This document contains no calculations or measurements, only machine-learned estimates of what each named method would give. Some random noise has been added.

System: the copper interstitial at the interface between Y2In and Si(111) (remark: an idealized interface); functional: ML-predicted r²SCAN; segregation energy per dopant atom: about -2.1 eV.
Within ML-predicted r²SCAN, the interfacial segregation energy (energy at the preferred interface site, taking the semiconductor interior as zero) for the gold interstitial at the interface that Si(111) forms with Mg (hcp) (remark: an idealized interface) comes to -3.3 eV.
The predicted segregation energy (energy change on moving the dopant from inside the semiconductor to its most stable interface site) for a single nickel interstitial at the buried interface of K (bcc)-covered SiGe(110) (remark: an idealized interface), using ML-predicted r²SCAN, is -1.2 eV.
With exchange and correlation described by ML-predicted r²SCAN, the best-site segregation energy (interface minus semiconductor interior) for the Cl_i defect at the interface of Si(111) with an overlayer of Zr2Si (remark: an idealized interface) is -2.27 eV.
Evaluating the interface segregation energy (referenced to the dopant inside the semiconductor, negative if the best interface site attracts it) for the gallium-on-Ge substitution sitting between the Ni2Si (Co2Si type) film and the Ge(100) surface (remark: an idealized interface) with ML-predicted r²SCAN gives about -0.47 eV.
[ML-predicted r²SCAN] The interfacial segregation energy (energy at the preferred interface site, taking the semiconductor interior as zero) for scandium at an interstitial site at an interface site in the PdGa5/Si(110) stack (remark: an idealized interface) is about -1.79 eV.
According to ML-predicted r²SCAN, the dopant segregation energy (best interface site relative to the semiconductor interior, negative if the interface is preferred) for the PdGa/Si(100) heterointerface hosting substitutional magnesium on the Si site (remark: an idealized interface) equals -2.4 eV.
If you need the dopant segregation energy (positive if the dopant prefers the semiconductor interior to every interface site) for silicon substituting for Ge in the interfacial region of Ni3Si/Ge(110) (remark: an idealized interface), ML-predicted r²SCAN gives -0.11 eV.
Here the interface segregation energy for niobium at an interstitial site at an interface site in the Hf2Si/SiGe(100) stack (remark: an idealized interface) is given by ML-predicted r²SCAN as about -2.51 eV.
